A fitted model's guesses for known or invented materials (not simulated directly).

* In32As8P23N in I222: ML-r2SCANh formation energy per atom -0.34 eV per atom
* MnNb2Co2B4W3 in P63/mmc: ML-r²SCAN formation energy per atom -0.43 eV per atom
* BaPbGe2O6 in P3m1: ML-r²SCAN formation energy per atom -2.04 eV per atom
* V2Co2Cu13Pt in P-1: ML-r²SCAN formation energy per atom 0.01 eV per atom
* BaPt5Ga12 in C2/m: ML-r²SCAN formation energy per atom -0.59 eV per atom
* La3BiAc4O16 in Cm: ML-r2SCAN+U formation energy per atom -3.03 eV per atom
* Gd2V2O2Se3 in P63/mmc: ML-r²SCAN formation energy per atom -2.29 eV per atom
* LaZn2 in Imma: ML-LDA formation energy per atom -0.38 eV per atom
* CsYMnSe3 in Cmc21: ML-r²SCAN formation energy per atom -1.69 eV per atom
* LaW2F11 in Ibam: ML-r2SCAN+U formation energy per atom -3.16 eV per atom
* Ga2AlS3 in C2/m: ML-r²SCAN formation energy per atom -0.85 eV per atom
* SrPd5Ga2 in Immm: ML-r²SCAN formation energy per atom -0.65 eV per atom